These calculated values have been blurred a little, so none is exact

Compound	Space group	System	Functional	Remark	Result
wurtzite GaN	-	Cd replacing a Ga atom beside Cd on the Ga site	approximate HSE06	-	binding energy (positive if they attract) (Cd_Ga(-1) + Cd_Ga(0) → Cd_Ga–Cd_Ga(-1)) 0.69 eV
θ-Al2O3	-	substitutional F on the O sublattice next to N on the O site	approximate HSE06	-	energy released by the reaction F_O(+1) + N_O(+1) → F_O–N_O(+2) -0.47 eV
bulk 2H-WS2	-	complex of N in place of one S atom and a S vacancy	approximate HSE06	-	defect-pair binding energy for N_S(-1) + v_S(0) → N_S–v_S(-1) -0.01 eV
rutile (TiO2)	-	Mg on Ti's site next to Mg on Ti's site	approximate HSE06	sensitive to the host's soft mode; the host may rearrange around Mg_Ti–Mg_Ti(0)	association energy for Mg_Ti(0) + Mg_Ti(0) → Mg_Ti–Mg_Ti(0) 0.84 eV
monoclinic HfO2	-	Ta_Hf-N_i pair	approximate HSE06	Ta_Hf–N_i can rearrange into a lower defect; N_i can rearrange into a lower defect	binding energy (positive if they attract) (Ta_Hf(+1) + N_i(+2) → Ta_Hf–N_i(+3)) -0.11 eV
monoclinic ZrO2	-	substitutional Nb on the Zr site and F at a site normally held by O on neighbouring sites	approximate HSE06	-	stabilization energy of the pair in F_O(+1) + Nb_Zr(+1) → F_O–Nb_Zr(+2) -0.54 eV
cubic GaAs	-	complex of the As_Ga substitutional defect and the V_Ga defect at nearest-neighbour separation	approximate HSE06	As_Ga–v_Ga can rearrange into a lower defect; v_Ga can rearrange into a lower defect	binding energy (positive if they attract) (As_Ga(+1) + v_Ga(-3) → As_Ga–v_Ga(-2)) 0.68 eV
wurtzite AlN	-	boron on the aluminum site paired with a germanium atom occupying an aluminum site	approximate HSE06	-	fixed-charge binding energy for B_Al(0) + Ge_Al(+1) → B_Al–Ge_Al(+1) 0.27 eV
beta-Ga2O3	-	substitutional N on the O sublattice next to a vacancy on the O site	approximate HSE06	-	fixed-charge binding energy (q = +1) 1.19 eV
bulk 2H-MoS2	-	Ta on Mo's site next to a vacancy of Mo	approximate HSE06	Ta_Mo–v_Mo(-3) may not be converged	binding energy associated with Ta_Mo(-1) + v_Mo(-2) → Ta_Mo–v_Mo(-3) -0.77 eV
zinc-blende SiGe	F-43m	As_Si-Ga_Si pair, an ordered alloy	approximate HSE06	As_Si–Ga_Si(0) can rearrange into a lower defect	binding energy of the neutral pair 1.66 eV
α-quartz SiO2	-	S on O's site next to Sn on Si's site	approximate HSE06	S_O–Sn_Si(+3) may not be converged; S_O(+2) may not be converged; the host may rearrange around S_O(+2)	binding energy with the Fermi level at the valence band's top 2.65 eV
A-La2O3	-	N at an O site beside N at an O site	approximate HSE06	the host may rearrange around N_O(+2); the host may rearrange around N_O(+1); a level of N_O–N_O may be missing	energy lowering upon pairing, N_O(+1) + N_O(+2) → N_O–N_O(+3) 4.13 eV
Si-I	-	nearest-neighbour pair of Au occupying one Si site and Fe at an interstitial site	approximate HSE06	-	defect-pair binding energy for Au_Si(-1) + Fe_i(+1) → Au_Si–Fe_i(0) 1.06 eV
bixbyite Y2O3	-	complex of the F-on-O substitution and Hf substituting for Y at nearest-neighbour separation	approximate HSE06	-	binding energy of the complex formed via F_O(-1) + Hf_Y(+1) → F_O–Hf_Y(0) 0.41 eV
bixbyite In2O3	-	single Sn atom replacing In paired with Si occupying one In site at nearest-neighbour distance	approximate HSE06	-	pair binding energy for a Fermi level at the host's own trapped hole's level -0.34 eV